Task: estimate the ML-r2SCAN with HSE06 band edges result for Ta on Zr's site in CuZrO3 (Pbam) (in the growth that favours it most) (remark: further charges may be stable).
Answer: formation energy with the Fermi level at midgap 0.23 eV

Q: What does ML-r2SCAN with HSE06 band edges give for Sr on Ag's site in AgCd2GaS4 (Pmn21) (in the growth that favours it most) (remark: further charges may be stable)?
A: The formation energy with the Fermi level at midgap is 0.91 eV.

Q: What does ML-r2SCAN+rVV10 with HSE06 band edges give for carbon on the phosphorus site in C4P2F12 (P-1) (in the growth that favours it most) (remark: further charges may be stable)?
A: The formation energy with the Fermi level at midgap is 1.96 eV.

Q: What does ML-r2SCAN with HSE06 band edges give for a substitutional lithium impurity at the magnesium site in Cu2Mg2Sr3As4 (P-3m1) (in the growth that favours it most) (remark: further charges may be stable)?
A: The formation energy with the Fermi level at midgap is -0.55 eV.

Task: estimate the ML model of the study of a defect (r2SCAN, against HSE06's band edges) result for the hydrogen interstitial in Ti4Sr3BaO12 (P4/mmm) (remark: further charges may be stable).
Answer: defect formation energy E_f (EF at midgap, most favorable chemical potentials) 0.33 eV

Q: What does an ML model of the study of a defect (r2SCAN+rVV10, against HSE06's band edges) give for the silver interstitial in MgBaSbF (P4/nmm) (remark: further charges may be stable)?
A: The defect formation energy E_f (EF at midgap, most favorable chemical potentials) is 0.97 eV.

Task: estimate the ML-r2SCAN with HSE06 band edges result for a native niobium interstitial in Nb2BaO6 (P21/c) (in the growth that favours it most) (remark: further charges may be stable).
Answer: formation energy with the Fermi level at midgap -2.72 eV

Task: estimate the ML model of the study of a defect (r2SCAN+rVV10, against HSE06's band edges) result for a substitutional lead impurity at the tellurium site in ordered Mg0.5Zn0.5Te (P-4m2) (remark: further charges may be stable).
Answer: defect formation energy E_f (EF at midgap, most favorable chemical potentials) 2.56 eV